# Surrogate-model predictions for materials that may not exist (not first-principles results)

PtPaSe in P4/nmm was studied in ML-r2SCAN+rVV10, where its electronic density of states at the Fermi level N(EF) equals 0.68 per eV per atom.
Within ML-r2SCAN meta-GGA, SrPdSn₃ in I4mm is found to have an unscreened free-carrier plasma energy ħω_p of 4.58 eV.
Within ML-r2SCAN+U, NiCr₂O₄ in P4₁22 is found to have a vibrational free energy at 50 K of 74.6 meV atom⁻¹.
AgZn₂InS₄ in I4̄2m was studied in ML-r2SCAN+rVV10, where its E_coh per atom equals 3.41 eV atom⁻¹.